{"formula": "ZrScMo12W10", "sg": "I4/mmm, No. 139", "xc": "ML-r²SCAN", "DOS at E_F [per eV per atom]": 0.46}
{"formula": "Ag2FSbS2", "sg": "Pmn21, No. 31", "xc": "ML-r2SCAN+rVV10", "estimated E_g^dir (with SOC) [eV]": 1.7}
{"formula": "Ca2NiTeS6", "sg": "P21/c, No. 14", "case": "temperature: 300 K", "xc": "ML-r2SCAN+U", "cutoff frequency for 50% of the phonon heat transport [cm⁻¹]": 50}
{"formula": "Sr2TmIrO6", "sg": "P1", "xc": "ML-r2SCAN shifted to the HSE06 gap", "remark": "4f levels left out", "estimated absorption edge offset above E_g [eV]": 0.11}
{"formula": "Pt2Cr2Rh", "sg": "C2/m, No. 12", "xc": "ML-r²SCAN", "−Re(ε)/Im(ε) at a wavelength of 633 nm": 0.3}
{"formula": "Ca2V3Ni3Te12Rh3", "sg": "Immm, No. 71", "xc": "ML-r2SCAN+rVV10", "unscreened intraband plasma energy [eV]": 1.6}
{"formula": "Cs3Zn3Ag3Te2Se4", "sg": "P21, No. 4", "xc": "ML-r2SCAN+rVV10", "energy separation between the two highest valence bands [eV]": 0.03}
{"formula": "Ni2Pd", "sg": "I4/mmm", "xc": "ML-r²SCAN", "r.m.s. Fermi speed [×10⁵ m/s]": 4.6}